# A fitted model's guesses for materials that may not exist (not simulated directly)

crystalline Ta3HfN4 deposited on HfO2, with 4.5 interfacial O atoms per nm² / ML-r²SCAN (remark: a learned potential made the glass) / unrelaxed interfacial separation energy per unit area 4.9 J/m²
BiTi on amorphous HfO2 / ML-r²SCAN (remark: a learned potential made the glass) / unrelaxed interfacial separation energy per unit area 1.2 J/m²
crystalline TiZrC2 deposited on HfO2 / ML-r²SCAN (remark: a learned potential made the glass) / unrelaxed interfacial separation energy per unit area 1.8 J/m²
crystalline Rh3TiN4 deposited on HfO2, with 2 interfacial O atoms per nm² / ML-r²SCAN (remark: a learned potential made the glass) / unrelaxed interfacial separation energy per unit area 3.0 J/m²